ML estimates.

## MgAl2C2 (I4/mcm, tetragonal)
ML-r2SCAN meta-GGA results
m_h* (∥ c): 0.7 m_e

## Sr5Ge2N6 (C2/m, monoclinic)
ML-r2SCAN meta-GGA results
m_h* (∥ c): 2.2 m_e

## AgCu2VO4 (I-42m, tetragonal)
ML-r2SCAN meta-GGA results
m_h* (∥ c): 4 m_e

## Al4V2O9 (P-3c1, trigonal)
ML-r²SCAN+U results
m_h* (∥ c): 9 m_e

## Sr3CaCe4Sb6P2 (R-3m, rhombohedral)
ML-r²SCAN+rVV10 results
m_h* (∥ c): 4 m_e

## Ba2PaBi3 (C2/m, monoclinic)
ML-r2SCAN meta-GGA results
m_h* (∥ c): 2.1 m_e

## CdFeIO6 (P312)
ML-r2SCAN meta-GGA results
m_h* (∥ c): 9 m_e

## yttrium metaborate (C2/c, monoclinic)
ML-r2SCAN meta-GGA results
m_h* (∥ c): 1.5 m_e

## LiBiSiS4 (P4/nbm, tetragonal)
ML-r²SCAN+rVV10 results
m_h* (∥ c): 1.5 m_e

## CaGe2P2 (P42mc, tetragonal)
ML-r2SCAN meta-GGA results
m_h* (∥ c): 0.29 m_e

## LaPaO4 (I41/amd, tetragonal)
ML-r2SCAN meta-GGA results
m_h* (∥ c): 2.4 m_e

## SrTc3Pb2Cl3O12 (Pmn21, orthorhombic)
ML-r2SCAN meta-GGA results
m_h* (∥ c): 7 m_e

## MgPuBr6 (P-31m, trigonal)
ML-r²SCAN+rVV10 results
m_h* (∥ c): 1.6 m_e

## TlSbMnTe2 (P3m1, trigonal)
ML-r²SCAN+rVV10 results
m_h* (∥ c): 0.7 m_e

## Ba5GeAs2 (Pnma)
ML-r²SCAN+rVV10 results
m_h* (∥ c): 2.6 m_e

## SrMg2F6 (P-31m)
ML-r²SCAN+U results
m_h* (∥ c): 9 m_e